rhombohedral AlSnScO (R3m) / ML-r²SCAN+rVV10 / shear modulus 31 GPa
Gd4HfNi5 (R-3m), (0001) surface / ML-r²SCAN / work function 2.8 eV
a-(Ta2O5)0.455(GeO2)0.347(P2O5)0.116(B2O3)0.083 / ML-r²SCAN+rVV10 (remark: a learned potential made the glass) / formation energy -2.6 eV/atom
KTlInCl6 (P21/c) / ML-r²SCAN / bulk modulus 13 GPa
triclinic C24H36N2O4S2 (P-1), V(O) migration, ion charge: -2, path: the easiest / ML-r²SCAN on a learned potential's paths / migration barrier 1.2 eV
SrSnO3(010)/CrSi2(10-10) heterointerface / ML-r²SCAN+rVV10 with HSE06 band edges / valence offset (film less substrate) -3.1 eV
monoclinic In3AlN4 (Cm), H(i) center / ML-DD-RSH-CAM (remark: further charges may be stable) / transition level above valence band (+1/0) 1.5 eV
In(101) on top of SrMoO4(001) / ML-r²SCAN+rVV10 (remark: this method failed a lab check) / work of separation 0.4 J/m²
orthorhombic Ti3TaN4 (Cmmm), (201) surface plane / ML-r²SCAN / surface energy 1.5 J/m2
orthorhombic SiS (Cmc21) / ML-r²SCAN / shear modulus 18 GPa
SrY2O4 (Fd-3m) / ML-r²SCAN / electronic permittivity by r2SCAN 3.5
In0.125Al0.8125Ga0.0625N/Mg0.375Zn0.625O on ZnO(0001) / ML-HSE06 + SOC (remark: this method failed a lab check) / hole barrier from the first layer into the second -0.1 eV
Nb3Sc/amorphous Al2O3 / ML-r²SCAN (remark: a learned potential made the glass; this method failed a lab check) / effective work function 3.6 eV
amorphous Si62Ta38 oxide / ML-r²SCAN (remark: a learned potential made the glass) / static dielectric constant 7.3
CdCu/amorphous HfO2 / ML-r²SCAN (remark: a learned potential made the glass; this method failed a lab check) / effective work function 3.9 eV
Mg7Zr4Zn2In10 (Amm2) / ML-r²SCAN / plasma frequency 3.4 eV